Estimates, from a fitted model

Each compound, then its ML-estimated bulk modulus [GPa]
Mn3Ni2N, 142
Mg3Cd2HgSb6Se15, 34.4
Gd2Mo1.97Nb0.03O7, 153
KEuO2, 81
Er4V0.06P5.94O21, 89
Pb2CBr1.4I0.6O3, 33.2
Ce8Nb7O22, 174
Ga0.05Sn0.95, 49.9
EuGa3F12, 51
La4Ni2.8Sc0.2O8 (space group I4/mmm), 135
Zn0.98Fe0.02Se (space group F-43m), 64
Mg2Ga4GeSe10, 41.7
Sc2C5O13 (space group P-1), 31.9
Sr2PtZr0.25Hf0.75O6, 168
Er3S4 (space group I-43d), 95
Ru7Ir3, 323
CaHfF6, 44.6
RbV3Te2O12, 49.4
CoAgO3, 109
Cr0.13V0.87, 165
SrTeF6 (space group Fm-3m), 38.6
RbFeGe2O6, 74
Zn0.66Cd0.34O (space group P63mc), 127
Hf3NbFe8, 183